Surrogate-model predictions for known or invented materials (not simulated directly).

* hexagonal LaMgPt2 (space group P63/mmc): ML-DFT (r2SCAN) compression modulus 97 GPa
* orthorhombic PbGd8O13 (space group Cmcm): ML-r2SCAN+rVV10 compression modulus 128 GPa
* Na3HfTi2Si6O18 (space group P-1): ML-DFT (r2SCAN) compression modulus 94 GPa
* orthorhombic CaTi2O5 (space group Pbam): ML-DFT (r2SCAN) compression modulus 146 GPa
* orthorhombic RbBBr4 (space group Cmcm): ML-r2SCAN+rVV10 compression modulus 12.3 GPa
* tetragonal TiMn3Rh4 (space group P4/mmm): ML-DFT (r2SCAN) compression modulus 186 GPa
* tetragonal Li2EuGeS4 (space group I-42m): ML-DFT (r2SCAN) compression modulus 45.0 GPa
* monoclinic ordered CeCd0.5Zn0.5AsN (space group P2/m): ML-r2SCAN+rVV10 compression modulus 89 GPa
* cubic Y3Co4Ga4 (space group I-43m): ML-DFT (r2SCAN) compression modulus 99 GPa
* orthorhombic Ac4Ta3TiAs9Se3 (space group Pmma): ML-r2SCAN+D4 compression modulus 90 GPa
* orthorhombic Rb4YTl2Ga11Au8O25 (space group P212121): ML-DFT (r2SCAN) compression modulus 77 GPa
* In3AsN2 (space group Cc): ML-DFT (r2SCAN) compression modulus 96 GPa
* cubic LiTlH4 (space group F23): ML-DFT (r2SCAN) compression modulus 16.8 GPa
* MoZn2 (space group P63/mmc): ML-DFT (r2SCAN) compression modulus 175 GPa
* rhombohedral Ca2RhIrO6 (space group R3): ML-DFT (r2SCAN) compression modulus 164 GPa
* trigonal Ni4Ir3Pt5Rh (space group P3m1): ML-DFT (r2SCAN) compression modulus 271 GPa